# ML estimates for materials that may not exist (not simulated directly)

[ML-r²SCAN with spin–orbit coupling] SrP3 (C2/m): conduction spin splitting = 0.0 meV
[ML-r²SCAN with spin–orbit coupling] CsRbAsO3 (C2/m, #12): conduction spin splitting = 0.0 meV
[ML-r²SCAN with spin–orbit coupling] Rb2MgS4 (Fd-3m): conduction spin splitting = 0.0 meV
[ML-r²SCAN with spin–orbit coupling] silver chromium oxide Ag4CrO5 (C2/c, #15): conduction spin splitting = 0.0 meV
[ML-r²SCAN with spin–orbit coupling] calcium gallium sulfide Ca2Ga2S5 (P-3m1, #164): conduction spin splitting = 0.0 meV
[ML-r²SCAN with spin–orbit coupling] AuPOSe (P21): conduction spin splitting = 28.5 meV
[ML-r²SCAN with spin–orbit coupling] Rb7TaB2PbS10 (I-4): conduction spin splitting = 48.9 meV
[ML-r²SCAN with spin–orbit coupling] C11H13N3O9Cd (P-1, #2): conduction spin splitting = 0.0 meV
[ML-r²SCAN with spin–orbit coupling] tin tantalum oxide Sn2TaO6 (P21/c, #14): conduction spin splitting = 0.0 meV
[ML-r²SCAN with spin–orbit coupling] KGd(SO4)2 (P1, #1): conduction spin splitting = 14.6 meV
[ML-r²SCAN with spin–orbit coupling] K2ZrBe2SiO7 (Pnn2, #34): conduction spin splitting = 0.0 meV
[ML-r²SCAN with spin–orbit coupling] lanthanum titanium oxide La2TiO5 (I222, #23): conduction spin splitting = 0.1 meV
[ML-r²SCAN with spin–orbit coupling] indium gallium oxide InGa31O48 (R3, #146): conduction spin splitting = 0.0 meV
[ML-r²SCAN with spin–orbit coupling] gallium bismuth oxide GaBiO3 (Pnma, #62): conduction spin splitting = 0.0 meV
[ML-r²SCAN with spin–orbit coupling] C7H11O15S2As3 (P-1, #2): conduction spin splitting = 0.0 meV